Surrogate-model predictions

Q: What does ML-HSE06 give for the W_Ga substitutional defect immediately neighbouring the Re-on-Ga substitution in InGaZnO4 (space group P2/m) (an ordered alloy)?
A: The stabilization energy of the pair in Re_Ga(+2) + W_Ga(+3) → Re_Ga–W_Ga(+5) is -1.58 eV.

Task: estimate the estimated HSE06 result for a carbon interstitial paired with an O_i interstitial in β-Ga2O3.
Answer: pair binding energy (C_i(+2) + O_i(0) → C_i–O_i(+2)) 0.84 eV

Q: What does ML-HSE06 give for an Y_Hf substitution beside copper on the hafnium site in HfO2 (space group Pca21)?
A: The stabilization energy of the pair in Cu_Hf(-1) + Y_Hf(-1) → Cu_Hf–Y_Hf(-2) is 0.27 eV.

Q: What does surrogate HSE06 give for Li on Al's site next to Si on O's site in alpha-Al2O3 (space group R-3c)?
A: The energy gain upon Li_Al(-2) + Si_O(+4) → Li_Al–Si_O(+2) is 4.56 eV.

Task: estimate the ML-predicted HSE06 result for the C_P-Mo_Ga complex in zinc-blende GaP (space group F-43m).
Answer: charge-neutral pair binding energy 1.79 eV

Q: What does ML-HSE06 give for substitutional Sn on the Zr site immediately neighbouring the Mo_Zr substitutional defect in monoclinic ZrO2 (space group P21/c)?
A: The energy lowering upon pairing, Mo_Zr(-1) + Sn_Zr(-2) → Mo_Zr–Sn_Zr(-3) is -0.27 eV.

Task: estimate the surrogate HSE06 result for an interstitial Na atom paired with a single Hf atom replacing Ga at nearest-neighbour distance in wurtzite GaN.
Answer: binding energy (positive if they attract) (Fermi level at the conduction band's bottom) -0.38 eV

Q: What does surrogate HSE06 give for As occupying one Ge site next to the Zn_Ge substitutional defect in diamond-cubic Ge (space group Fd-3m)?
A: The charge-conserving binding energy for As_Ge(+1) + Zn_Ge(-2) → As_Ge–Zn_Ge(-1) is 0.87 eV.

Q: What does estimated HSE06 give for substitutional Mg on the Si sublattice paired with a Na interstitial in β-Si3N4?
A: The stabilization energy of the pair in Mg_Si(-1) + Na_i(+1) → Mg_Si–Na_i(0) is 1 eV.

Task: estimate the surrogate HSE06 result for Ge substituting for In directly beside substitutional Cu on the In site in bixbyite In2O3 (space group Ia-3).
Answer: defect-pair binding energy for Cu_In(0) + Ge_In(+1) → Cu_In–Ge_In(+1) 0.23 eV

Task: estimate the surrogate HSE06 result for a nearest-neighbor pair of interstitial chromium and scandium on the titanium site in rutile TiO2.
Answer: fixed-charge binding energy (q = 0) 0.21 eV

Q: What does ML-predicted HSE06 give for Cd substituting for Zn next to substitutional C on the O site in wurtzite ZnO?
A: The fixed-charge binding energy for C_O(+2) + Cd_Zn(+1) → C_O–Cd_Zn(+3) is 0.94 eV.

Q: What does estimated HSE06 give for N replacing a P atom paired with an In vacancy in zinc-blende InP?
A: The stabilization energy of the pair in N_P(0) + v_In(0) → N_P–v_In(0) is 0.16 eV.

Task: estimate the ML-estimated HSE06 result for an extra, interstitial Cu atom beside a Si atom occupying a Ge site in rutile GeO2.
Answer: equilibrium binding energy at mid-gap 0.21 eV

Task: estimate the surrogate HSE06 result for O on Si's site next to Y on Si's site in α-quartz SiO2.
Answer: binding energy (positive if they attract) (O_Si(+1) + Y_Si(-1) → O_Si–Y_Si(0)) 2.54 eV

Task: estimate the ML-predicted HSE06 result for a nearest-neighbor pair of Co substituting for Si and Be at a Si site in diamond cubic Si.
Answer: pair binding energy (Be_Si(-2) + Co_Si(+1) + h⁺ → Be_Si–Co_Si(0)) 1.3 eV

Q: What does estimated HSE06 give for a nearest-neighbor pair of a Ni_i interstitial and substitutional gallium on the carbon sublattice in 4H-SiC?
A: The reaction energy gain for Ga_C(0) + Ni_i(+1) → Ga_C–Ni_i(+1) is 1.15 eV.

Q: What does surrogate HSE06 give for the first-neighbour pair formed by a single Cr interstitial and the Hf_Be substitutional defect in wurtzite BeO?
A: The binding energy of the 0 complex is 2.28 eV.

Task: estimate the ML-HSE06 result for Cu at an interstitial site directly beside P occupying one Zr site in zircon, ZrSiO4.
Answer: binding energy (positive if they attract) (P_Zr(-1) + Cu_i(+1) → P_Zr–Cu_i(0)) 2.16 eV

Task: estimate the ML-estimated HSE06 result for Zn substituting for Y in the first coordination shell of S substituting for O in cubic Y2O3 (space group Ia-3).
Answer: binding energy of the neutral pair 2.04 eV

Q: What does surrogate HSE06 give for S replacing an O atom paired with Zn at a Si site in sinoite (Si2N2O)?
A: The complex binding energy, S_O(0) + Zn_Si(-2) → S_O–Zn_Si(-2) is 0.53 eV.

Task: estimate the ML-HSE06 result for the nearest-neighbour configuration of Ni substituting for W and one Li atom in an interstitial position in bulk 2H-WS2.
Answer: binding energy (positive if they attract) (Ni_W(-1) + Li_i(+1) → Ni_W–Li_i(0)) 0.59 eV

Task: estimate the ML-estimated HSE06 result for Re occupying one Al site paired with Ba substituting for Al at nearest-neighbour distance in wurtzite AlN (space group P63mc).
Answer: binding energy (positive if they attract) (Ba_Al(-1) + Re_Al(-1) → Ba_Al–Re_Al(-2)) -0.18 eV

Q: What does ML-HSE06 give for the Mo-on-Zn substitution with substitutional F on the S site as its nearest neighbour in zinc-blende ZnS?
A: The complex binding energy for total charge +2 is -0.09 eV.

Task: estimate the estimated HSE06 result for a complex of a Ga_Ge substitution and a Ni atom at an interstitial site in zinc-blende SiGe (an ordered alloy).
Answer: fixed-charge binding energy (q = 0) 0.54 eV

Q: What does ML-estimated HSE06 give for the C interstitial in the first coordination shell of Si occupying one C site in diamond?
A: The binding energy (positive if they attract) (between neutral defects) is 1.21 eV.

Task: estimate the estimated HSE06 result for Al on Mo's site next to a vacancy of Mo in 2H-MoS2 (space group P63/mmc).
Answer: complex binding energy, Al_Mo(-1) + v_Mo(-1) → Al_Mo–v_Mo(-2) 0.88 eV

Task: estimate the estimated HSE06 result for F on the O sublattice and the N-on-O substitution side by side in tetragonal SrTiO3.
Answer: binding energy (positive if they attract) (F_O(+1) + N_O(+5) → F_O–N_O(+6)) -0.08 eV

Task: estimate the ML-estimated HSE06 result for Ca on Sn's site next to interstitial vanadium (V, which isn't a vacancy) in rutile SnO2 (space group P42/mnm).
Answer: binding energy ((Ca_Sn–vanadiumᵢ)⁺ from Ca_Sn²⁻ + vanadiumᵢ³⁺, positive means attraction) 3.39 eV

Task: estimate the ML-predicted HSE06 result for the nearest-neighbour pair of substitutional Si on the Zr site and interstitial Na in HfZrO4 (space group Pc) (an ordered alloy).
Answer: neutral-state association energy 1.17 eV